Machine-learning estimates, not calculations

Within ML-estimated r2SCAN+rVV10, P4/mmm MnGa(001) on P-3m1 PtSe2(0001) is found to have a work of interfacial separation of 1.93 J m-2. Within ML-estimated r2SCAN+rVV10, P4/mbm Ta₃B₂(111)/I4̄2d MgSiAs₂(110) (remark: this method failed a lab check: work of separation) is found to have a work of interfacial separation of 2.76 J m-2. Within ML-estimated r2SCAN+rVV10, Pm3̄m TbZn(110)/P6₃/mmc Tb(101̄0) is found to have a work of interfacial separation of 1.78 J m-2. Within ML-estimated r2SCAN+rVV10, R3̄c Al₂O₃(0001)/P4̄2₁m BaTe₃(101) is found to have a work of interfacial separation of 1.08 J m-2. Within ML-estimated r2SCAN+rVV10, Pbcn Mo₂C(101)/P6₃/mmc Dy(0001) is found to have a work of interfacial separation of 3.87 J m-2. I4/mcm Nb₅Ge₃(110)/Pm3̄m RbGeI₃(110) was studied in ML-estimated r2SCAN+rVV10 (remark: this method failed a lab check: work of separation), where its work of interfacial separation equals 1.5 J m-2. Within ML-estimated r2SCAN+rVV10, Pm-3m HoHg(110) on Pm-3m Sr3SnO(110) is found to have a work of interfacial separation of 1.29 J m-2. Fm-3m HfB12(110) on Pnma CaTiO3(001) was studied in ML-estimated r2SCAN+rVV10 (remark: this method failed a lab check: work of separation), where its work of interfacial separation equals 2.5 J m-2. Within ML-estimated r2SCAN+rVV10, R-3 Mo3Te4(11-20) on R-3m BaGeF6(01-12) (remark: this method failed a lab check: work of separation) is found to have a work of interfacial separation of 0.31 J m-2. Within ML-estimated r2SCAN+rVV10, I4/mmm In(110)/Fm3̄m KCl(100) (remark: this method failed a lab check: work of separation) is found to have a work of interfacial separation of 0.23 J m-2. Within ML-estimated r2SCAN+rVV10, F-43m TmNiSb(110) on R-3 MgPSe3(0001) is found to have a work of interfacial separation of 1 J m-2. Pnma PtSi(100)/Fdd2 Ba₃P₄(010) was studied in ML-estimated r2SCAN+rVV10 (remark: this method failed a lab check: work of separation), where its work of interfacial separation equals 1.52 J m-2. P6₃/mmc Mg(0001)/I4/mmm Sr₂TiO₄(110) was studied in ML-estimated r2SCAN+rVV10 (remark: this method failed a lab check: work of separation), where its work of interfacial separation equals 0.82 J m-2. Within ML-estimated r2SCAN+rVV10, R3̄c InF₃(101̄4)/F4̄3m SiC(111)A is found to have a work of interfacial separation of 2.96 J m-2. Fm3̄m TaC(100)/R3̄c Al₂O₃(011̄2) was studied in ML-estimated r2SCAN+rVV10 (remark: this method failed a lab check: work of separation), where its work of interfacial separation equals 1.02 J m-2. Pm-3m Ca3SnO(110) on R3m BaTiO3(11-20) was studied in ML-estimated r2SCAN+rVV10, where its work of interfacial separation equals 1.03 J m-2. P6̄m2 LiPd(101̄0)/F4̄3m GaAs(110) was studied in ML-estimated r2SCAN+rVV10 (remark: this method failed a lab check: work of separation), where its work of interfacial separation equals 1.94 J m-2. P6₃/mmc NiAs(101̄0)/I4/mmm Ba₂HfS₄(001) was studied in ML-estimated r2SCAN+rVV10 (remark: this method failed a lab check: work of separation), where its work of interfacial separation equals 0.59 J m-2. Cmcm NiB(010)/I4₁md NbP(001) was studied in ML-estimated r2SCAN+rVV10, where its work of interfacial separation equals 3.9 J m-2. Within ML-estimated r2SCAN+rVV10, P6₃/mmc Zr(0001)/Cccm SrGa₂Te₄(010) (remark: this method failed a lab check: work of separation) is found to have a work of interfacial separation of 1.44 J m-2. R3̄m Sb₂Te₃(0001)/F4̄3m BN(110) was studied in ML-estimated r2SCAN+rVV10, where its work of interfacial separation equals 0.34 J m-2. Within ML-estimated r2SCAN+rVV10, Ccce AuSn₄(010)/P4/nmm ThOTe(001) (remark: this method failed a lab check: work of separation) is found to have a work of interfacial separation of 0.35 J m-2. I41/amd YSi2(001) on Fm-3m ScSb(100) was studied in ML-estimated r2SCAN+rVV10, where its work of interfacial separation equals 0.98 J m-2. I4/mcm Cr₅B₃(112)/P3̄m1 ZrS₂(0001) was studied in ML-estimated r2SCAN+rVV10 (remark: this method failed a lab check: work of separation), where its work of interfacial separation equals 2.41 J m-2.